Rough figures, taken from calculations and perturbed at random

| Compound | Symmetry | System | Functional | Remark | Result |
|---|---|---|---|---|---|
| monoclinic zirconium oxide | - | chlorine-for-oxygen substitution complexed with a silicon-for-zirconium substitution | approximate HSE06 | Cl_O–Si_Zr(+5) can rearrange into a lower defect; Cl_O–Si_Zr(+5) may not be converged; the host may rearrange around Cl_O–Si_Zr(+5); the host may rearrange around Cl_O(+3) | binding energy (positive if they attract) (Cl_O(+3) + Si_Zr(+1) + h⁺ → Cl_O–Si_Zr(+5)) 0.4 eV |
| monoclinic HfO2 | P21/c | Lu on Hf's site next to Lu on Hf's site | approximate HSE06 | - | binding energy (positive if they attract) (Fermi level at the conduction band's bottom) -0.38 eV |
| c-silicon | - | bismuth substitutional complexed with nitrogen in an interstitial position | approximate HSE06 | - | binding energy (positive if they attract) (Bi_Si(+1) + N_i(+1) → Bi_Si–N_i(+2)) 0.39 eV |
| alpha-quartz SiO2 | P3221 | C on O's site next to C on Si's site | approximate HSE06 | C_O–C_Si(+4) may not be converged; the host may rearrange around C_O–C_Si(+4) | binding energy (positive if they attract) (C_O(+2) + C_Si(+1) + h⁺ → C_O–C_Si(+4)) 3.21 eV |
| alpha-aluminium oxide | R3̄c | lanthanum-for-aluminum substitution complexed with a lanthanum-for-aluminum substitution | approximate HSE06 | - | binding energy (positive if they attract) (La_Al(0) + La_Al(0) + e⁻ → La_Al–La_Al(-1)) -0.02 eV |
| 4H-silicon carbide | P6₃mc | carbon-on-silicon antisite complexed with a carbon-on-silicon antisite | approximate HSE06 | - | binding energy (positive if they attract) (between neutral defects) 0.01 eV |
| wurtzite aluminum nitride | P6₃mc | gallium-for-aluminum substitution complexed with an oxygen-for-nitrogen substitution | approximate HSE06 | - | binding energy (positive if they attract) (Fermi level at mid-gap) -0.01 eV |
| wurtzite GaN | P63mc | As on N's site next to Zn on Ga's site | approximate HSE06 | As_N–Zn_Ga can rearrange into a lower defect | binding energy (positive if they attract) (As_N(0) + Zn_Ga(-1) → As_N–Zn_Ga(-1)) 0.23 eV |